## Al3N6ScY2 in Pna21, no. 33
ML-DD-r2SCANH with spin-orbit coupling results
energy by which the lowest direct gap exceeds the band gap with the DD-r2SCANH functional: 0.042 eV

## AgO8Te2Tl3 in Pbcn, no. 60
ML-DD-r2SCANH with spin-orbit coupling results
energy by which the lowest direct gap exceeds the band gap with the DD-r2SCANH functional: 0.025 eV

## GeO6Zn4 in I-42d, no. 122
ML-DD-r2SCANH with spin-orbit coupling results
energy by which the lowest direct gap exceeds the band gap with the DD-r2SCANH functional: 0.000 eV

## Br6Cs3Sb in P42/m, no. 84
ML-DD-r2SCANH with spin-orbit coupling results
energy by which the lowest direct gap exceeds the band gap with the DD-r2SCANH functional: 0.075 eV

## K2O in Fd-3m
ML-DD-r2SCANH with spin-orbit coupling results
energy by which the lowest direct gap exceeds the band gap with the DD-r2SCANH functional: 0.046 eV

## Be4SSe3 in R3m, no. 160
ML-DD-r2SCANH with spin-orbit coupling results
energy by which the lowest direct gap exceeds the band gap with the DD-r2SCANH functional: 0.802 eV

## Mg2O10P3Rb in Pbcn, no. 60
ML-DD-r2SCANH with spin-orbit coupling results
energy by which the lowest direct gap exceeds the band gap with the DD-r2SCANH functional: 0.000 eV

## Ho2I2O4Th in I4/mmm, no. 139
ML-DD-r2SCANH with spin-orbit coupling results
remark: 4f levels left out
energy by which the lowest direct gap exceeds the band gap with the DD-r2SCANH functional: 0.043 eV